Surrogate-model predictions

hexagonal WS₂(0001)/rhombohedral SnSb₂Te₄(0001) interface | ML-r²SCAN+rVV10 | W_sep: 0.24 J/m2